Estimates, from a fitted model

# ML-estimated total thermal conductivity [W/mK]
NiCuS₂ = 7.4
InN₀.₉₉B₀.₀₁ = 58
Ti₂LaRbO₆ = 2.10
CeSe₁.₉S₀.₁SbO = 0.71
NbKGe₃O₉ = 1.99
Zr3BCl15 = 0.98
Gd₀.₈Y₀.₂Ho = 7.5
Y₃SbTe₃O₁₃ = 1.41
Hf₃P₄Pd₃ = 5.0
GaAlSb₂ = 17.8
ReLi₃O₅ = 2.66
Bi₄.₉₅S₀.₀₅O₉ = 1.27
MnInP2 = 8.0
K₀.₉₇Li₀.₀₃NiF₃ = 5.1
Ag₀.₉₉Rb₀.₀₁GaO₂ = 6.6
PbNb₂Gd₂O₉ = 1.68
BiKCs₂Br₆ = 0.308
Tm₁.₉₈Co₀.₀₂O₃ = 7.5
CoFeSb = 18.2
LiCl₀.₉Br₀.₁ = 2.04
Bi₂MnAs₄ = 3.13
Ir₂Yb₂S₇ = 4.84
Cu₀.₅₅Au₀.₀₀₈Ag₀.₃₉₂InTe₂ [No. 122] = 1.67
La₀.₀₁Co₀.₉₉VO₄ = 5.1